Approximate values from a learned model (not calculations):

We ran ML-r2SCANh on ordered Rb0.5K0.5VO3 (P-31m) and found that its high-frequency dielectric constant is 2.91. We ran ML-r2SCAN+rVV10 on H10PdW2C10N4Cl10 (P-1) and found that its CBM effective mass is 7.7 m_0. We ran ML-r2SCAN+rVV10 with HSE06 band edges on rhombohedral gallium oxide (01-12) with a gadolinium orthogallate (100) overlayer (remark: 4f levels left out) and found that its VBO (film relative to the substrate) is -0.22 eV. When B3Cs3Se10 (P-1) is calculated with ML-r2SCAN+rVV10, the heat of formation is -0.66 eV atom⁻¹. We ran ML-r2SCAN+rVV10 on NaB7PO2N7F2 (P-1) and found that its CBM effective mass is 0.79 m_0. We ran ML-r2SCANh on C4H6HgN8 (I4_1/a) and found that its static k value is 5.09. We ran ML-r2SCAN on silicon(001) covered by La3Se4 and found that its interfacial energy is 0.99 J m⁻². We ran ML-r2SCAN with HSE06 band edges on TaIr3 on AlGaSb2(001) (remark: this method failed a lab check) and found that its n-type SBH is 0.58 eV. We ran ML-HSE06 on the (01-12) facet of Bi2S6Sr5Te2 (P-3m1) (from the bulk band edges) and found that its ionisation energy is 4.60 eV. We ran ML-r2SCAN, quasi-harmonic to first order on AgMg23Sr6 (Fm-3m) and found that its α_V/3 at 300 K (r2SCAN) is 18.9 ppm/K. When Au2Ir2Os5Sn2Y (Pm) is calculated with ML-r2SCAN, the estimated bandgap is 0.00 eV. When a-SiAlLaOxNy (Si:Al:La = 78:13:9, O:N = 90:10) is calculated with ML-r2SCAN+rVV10 (remark: a learned potential made the glass), the volumetric mass density is 2.85 g/cm3.